Properties predicted by machine learning for known or invented materials:

[ML-r2SCAN] Mo5Fe3B [Pnma, No. 62]: E_coh = 5.42 eV per atom
[ML-r2SCAN] Ba6RhZn2Pt [R3, No. 146]: E_coh = 2.96 eV per atom
[ML-r2SCAN+rVV10] CdGe11Se22 [P-1, No. 2]: E_coh = 3.40 eV per atom
[ML-r2SCAN+rVV10] PtO4F [P-1, No. 2]: E_coh = 3.37 eV per atom
[ML-r2SCAN] MoS3O12 [Cmmm]: E_coh = 4.40 eV per atom
[ML-r2SCAN] Ti16Co3IrPt4 [I41/amd, No. 141]: E_coh = 5.58 eV per atom
[ML-r2SCAN] Cr2B [P4/mmm, No. 123]: E_coh = 4.54 eV per atom
[ML-r2SCAN] RaBe3O4 [P-62c, No. 190]: E_coh = 5.93 eV per atom
[ML-r2SCAN] ZrCdOs2Pt2O12 [P-1, No. 2]: E_coh = 5.19 eV per atom
[ML-r2SCAN] LiLaZrS4 [Cm, No. 8]: E_coh = 5.28 eV per atom
[ML-r2SCAN] Li4InRh3O8 [R-3m, No. 166]: E_coh = 4.55 eV per atom
[ML-r2SCAN] K3CuSnSi3 [Pmn21]: E_coh = 3.08 eV per atom
[ML-r2SCAN] Pt5HfP [P4/mmm, No. 123]: E_coh = 6.29 eV per atom
[ML-r2SCAN] Zn4Fe3Si12Ru [P4/mmm]: E_coh = 4.13 eV per atom
[ML-r2SCAN+rVV10] Te2MoAsPSe4 [P-1, No. 2]: E_coh = 3.37 eV per atom
[ML-r2SCAN] SrNiN2 [C2/m]: E_coh = 4.50 eV per atom
[ML-r2SCAN] chalcopyrite-type LiPN2: E_coh = 4.62 eV per atom
[ML-r2SCAN] Zr6MnZn5 [Immm]: E_coh = 3.96 eV per atom
[ML-r2SCAN] Zr6CoAl2 [P-62m, No. 189]: E_coh = 5.49 eV per atom
[ML-r2SCAN] Mg2Mn [Ibam, No. 72]: E_coh = 2.17 eV per atom
[ML-r2SCAN] SrCa2LaRh [P4/mmm, No. 123]: E_coh = 3.31 eV per atom
[ML-r2SCAN] LaPd3Zn9 [C2/m, No. 12]: E_coh = 2.67 eV per atom
[ML-r2SCAN] Zr8Mo16O63Se [R3, No. 146]: E_coh = 6.08 eV per atom
[ML-r2SCAN] Hf2Pd10Pt3Pb2 [P4mm, No. 99]: E_coh = 5.05 eV per atom